ML-r²SCAN gives the PtSi$_{3}$/Al$_{2}$O$_{3}$ interface (remark: a learned potential made the glass; this method failed a lab check) an effective work function of the metal on the dielectric of 4.11 eV.
ML-r2SCAN+rVV10 gives Pd(100) [Fm$\bar{3}$m] grown on Cu$_{2}$ZnSnS$_{4}$(001) [I$\bar{4}$], coincidence cell 2 (remark: this method failed a lab check) an interfacial work of separation of 2.33 J/m2.
ML-r2SCAN+rVV10 predicts that non-crystalline Si$_{0.56}$P$_{0.26}$La$_{0.1}$Ca$_{0.08}$O$_{2}$ (remark: a learned potential made the glass) has a Young's modulus of 58 GPa.
ML-r2SCAN+rVV10 gives non-crystalline La$_{0.39}$Zr$_{0.25}$Pb$_{0.2}$Sc$_{0.16}$O$_{1.52}$ (remark: a learned potential made the glass) a ΔE$_{f}$ of -3.31 eV/atom.
ML-r2SCAN+rVV10 with HSE06 band edges predicts that a Nb(110) [Im$\bar{3}$m] contact to NdAlO$_{3}$(10$\bar{1}$4) [R$\bar{3}$c] (remark: this method failed a lab check; 4f levels left out) has a Φ$_{Bn}$ of 1.25 eV.
ML-r2SCAN+rVV10 predicts that AgScSbS$_{4}$ (Imma, No. 74) has an average linear thermal expansivity at room temperature of 10.5 ×10⁻⁶ K⁻¹.
ML-HSE predicts that non-crystalline Al$_{0.44}$Si$_{0.38}$Y$_{0.18}$O$_{1.69}$ (remark: a learned potential made the glass) has an estimated E$_{g}$ including tail states of 5.63 eV.
ML-r²SCAN gives a Ba$_{10}$(VO$_{4}$)$_{6}$S(10$\bar{1}$1) slab (P$\bar{3}$, No. 147) a specific surface energy of 0.56 J/m2.
ML-r2SCAN+rVV10 with HSE06 band edges predicts that the PbSe(110) [Fm$\bar{3}$m]/BaSrTi$_{2}$O$_{6}$(110) [I4mm] [perovskite (100)] interface has a valence-band offset (PbSe minus BaSrTi$_{2}$O$_{6}$) of 2.71 eV.
ML-r²SCAN predicts that a-SiO$_{2}$/a-HfO$_{2}$ (oxide layer: 75% Ba + 25% Rb) (remark: a learned potential made the glass; this method failed a lab check; the HfO2 is largely crystalline) has a change in threshold voltage of -1.555 V.
ML-r²SCAN predicts that Ba$_{2}$La$_{4}$ZnSi$_{8}$ (P6$_{3}$/mmc, No. 194) has a room-temperature resistivity of 98 uOhm cm.
ML-r²SCAN predicts that the crystalline AlW/Al$_{2}$O$_{3}$ interface (remark: a learned potential made the glass; this method failed a lab check) has an effective work function of the metal on the dielectric of 3.88 eV.
ML-r2SCAN+rVV10 predicts that C$_{12}$H$_{16}$FeBBr$_{4}$N$_{4}$O$_{2}$ (P$\bar{4}$, No. 81) has a shear modulus of 5.5 GPa.
ML-r2SCAN+U+rVV10 predicts that Tl$_{4}$CoW$_{4}$Br$_{12}$F$_{10}$ (C2, No. 5) (remark: without LO-TO splitting) has a highest Γ-point phonon frequency of 610 cm⁻¹.
ML-r²SCAN gives a Na$_{3}$PtAg$_{2}$Pb$_{3}$(101) slab (Pnma, No. 62) an electron work function of 3.08 eV.
ML-HSE predicts that Cu16Ga15WSe24S8 (P1) has an estimated E$_{g}$ of 0.89 eV.
ML-r2SCAN+rVV10 gives 1L MoS$_{2}$ contacted by In(001) a W$_{ad}$ (unrelaxed) of 0.43 J/m2.
ML-r²SCAN predicts that RhAsP (Pnma, No. 62) has a static dielectric constant of 28.8.
an ML model of a dielectric-dependent hybrid with spin–orbit coupling predicts that the interface of PbSnO$_{3}$ with SrGeO$_{3}$, pseudomorphic on PbZrO$_{3}$(001) (remark: this method failed a lab check) has a conduction-band offset (SrGeO$_{3}$ minus PbSnO$_{3}$) of -1.49 eV.
ML-r2SCAN with HSE06 band edges predicts that ZrIr2 on diamond(111) (remark: this method failed a lab check) has a Φ$_{Bn}$ of 4.13 eV.
ML-r²SCAN gives Ca$_{3}$Mg$_{3}$AlN$_{5}$ (P6$_{3}$/mcm, No. 193) an effective mass of holes of 1.55 m0.
ML-r²SCAN gives the crystalline Ti$_{3}$YC$_{4}$/HfSiO$_{4}$ interface, with 7 O/nm² at the interface (remark: a learned potential made the glass) a W$_{sep}$ (unrelaxed) of 1.97 J/m2.
ML-r²SCAN predicts that Ba$_{8}$Sm (Cmcm, No. 63) (remark: 4f levels left out) has an estimated E$_{g}$ of 0.00 eV.
ML-r²SCAN predicts that CoFeAlS4 (P4122) has a static dielectric constant of 15.4.